{"compound": "amorphous As67Ti18Al15 oxide", "method": "ML-r2SCAN", "remark": "a learned potential made the glass", "formation energy [eV/atom]": -2.26}
{"compound": "amorphous Si0.75Al0.22Y0.03O1.685N0.127", "method": "ML-r2SCAN", "remark": "a learned potential made the glass", "formation energy [eV/atom]": -2.81}
{"compound": "amorphous AlO1.091N0.273", "method": "ML-r2SCAN", "remark": "a learned potential made the glass", "formation energy [eV/atom]": -2.68}
{"compound": "amorphous Al0.6Ta0.27La0.13O1.59N0.12", "method": "ML-r2SCAN", "remark": "a learned potential made the glass", "formation energy [eV/atom]": -3.02}
{"compound": "amorphous Si0.57Ti0.29Sc0.14O1.356N0.383", "method": "ML-r2SCAN", "remark": "a learned potential made the glass", "formation energy [eV/atom]": -2.58}
{"compound": "amorphous As66Ta34 oxide", "method": "ML-r2SCAN", "remark": "a learned potential made the glass", "formation energy [eV/atom]": -2.24}
{"compound": "amorphous Ge23As24Sb21Te12Se20", "method": "ML-r2SCAN+D3", "remark": "a learned potential made the glass", "formation energy [eV/atom]": 0.01}
{"compound": "amorphous Ga76Sc24 oxide", "method": "ML-r2SCAN", "remark": "a learned potential made the glass", "formation energy [eV/atom]": -2.54}
{"compound": "amorphous Al52Si41Ti7 oxide", "method": "ML-r2SCAN", "remark": "a learned potential made the glass", "formation energy [eV/atom]": -3.03}
{"compound": "amorphous Ge26As6Se49Te19", "method": "ML-r2SCAN+D3", "remark": "a learned potential made the glass", "formation energy [eV/atom]": -0.09}
{"compound": "amorphous Al89Y11 oxide", "method": "ML-r2SCAN", "remark": "a learned potential made the glass", "formation energy [eV/atom]": -3.19}
{"compound": "amorphous Sb16Si16As10Te45Se13", "method": "ML-r2SCAN+D3", "remark": "a learned potential made the glass", "formation energy [eV/atom]": -0.03}